Sn–4H-SiC(0001) interface / ML-r2SCAN with HSE06 band edges (remark: this method failed a lab check) / electron barrier: 1.2 eV
ordered MgGeAs0.5P1.5(20-1) surface [C2, no. 5] / ML-r²SCAN / surface energy: 0.8 J/m²
Sr4La2TaAl5Si2O21 [P321, no. 150] / ML-HSE / electronic permittivity: 3.1
Pd3Sr/a-ZrO2 / ML-r²SCAN (remark: a learned potential made the glass) / unrelaxed work of separation: 2.0 J/m²